According to an ML model of the study of adsorption in HSE06+D4 (starting from r2SCAN+rVV10's structures), the (010) surface of orthorhombic Sr2YSnN3 in Pnma has an energy of adsorption of sulfur from D4-corrected HSE06 of -1.76 eV.
According to ML-r2SCAN, tetragonal TaOsSi in I4mm has a heat of formation of -0.40 eV/atom.
According to ML-r2SCAN, monoclinic Ta5Sb2 in C2/m has a bulk modulus B of 156 GPa.
According to ML-r2SCAN, Ti3Mo2Pt in Cmmm has an ωp of 4.63 eV.
According to an ML model of the study of a defect (r2SCAN+rVV10, against HSE06's band edges), interstitial H in AgGaTeSe in I212121 (remark: further charges may be stable) has a formation energy of the defect with the Fermi level at mid-gap, under growth conditions that favour it of 1.63 eV.
At the ML-r2SCAN level, a stack with a mixed oxide of tin (75%) and thallium (25%) between amorphous SiO2 and amorphous HfO2 (remark: a learned potential made the glass; this method failed a lab check; the HfO2 is largely crystalline) shows a shift in threshold voltage of -0.335 V.
According to ML-r2SCAN, tetragonal K2ZnPdF6 in I4/mmm has a heat of formation of -2.44 eV/atom.
At the ML-r2SCAN+rVV10 level, monolayer PtSe2 on PtTe shows a work per unit area to rigidly separate the interface of 0.35 J/m2.
According to ML-r2SCAN, orthorhombic LiSrPt in Cmcm has a shear modulus of elasticity of 21.3 GPa.
According to ML-r2SCAN, orthorhombic SrAl2Se4 in Pnma has a direction-averaged coefficient of linear thermal expansion (CLTE) at 300 K of 12.3 ppm/K.
According to ML-r2SCAN+rVV10, orthorhombic La4SiBr6 in Pbam has a predicted energy band gap of 0.00 eV.
At the ML-DD-RSH-CAM level, substitutional N on the Se site (N_Se) in kesterite Ag2ZnSiSe4 (remark: further charges may be stable) shows a (0/1+) charge transition level above the VBM of 0.07 eV.